Rough figures, taken from calculations and perturbed at random

The Ti_Hf substitutional defect adjacent to a single H interstitial in HfZrO4 (space group Pc) (an ordered alloy) was studied in approximate HSE06, where its transition level above valence band (+2/+1) equals 0.72 eV.

Within approximate HSE06, the Al monovacancy adjacent to a single Zn atom replacing Al in α-Al2O3 (remark: Zn_Al–v_Al(+1) can rearrange into a lower defect; Zn_Al–v_Al(0) can rearrange into a lower defect; Zn_Al–v_Al can rearrange into a lower defect) is found to have a +1/0 level relative to the VBM of 0.64 eV.

The nearest-neighbour configuration of Si occupying one Hf site and the Ta-on-Hf substitution in ferroelectric orthorhombic HfO2 was studied in approximate HSE06 (remark: some electrons of Si_Hf–Ta_Hf(-4) may be the host's own; some electrons of Si_Hf–Ta_Hf(-6) may be the host's own; Si_Hf–Ta_Hf(-6) may not be converged; the host may rearrange around Si_Hf–Ta_Hf(-6); the host may rearrange around Si_Hf–Ta_Hf(-4)), where its (-4/-6) level measured from the valence band maximum equals 5.71 eV.

The In_Ga-Li_Ga pair in beta-Ga2O3 was studied in approximate HSE06, where its energy of the 0/-1 transition above the valence band top equals 1.03 eV.

Within approximate HSE06, a nearest-neighbor pair of silicon at an aluminum site and oxygen on the nitrogen site in wurtzite AlN (remark: at or just beyond a band edge in HSE06) is found to have a location of ε(-1/-2) above the valence band edge of 5.92 eV.

A complex of substitutional F on the O sublattice and N in place of one O atom in monoclinic ZrO2 (space group P21/c) was studied in approximate HSE06, where its ε(+3/0) − E_V equals 1.65 eV.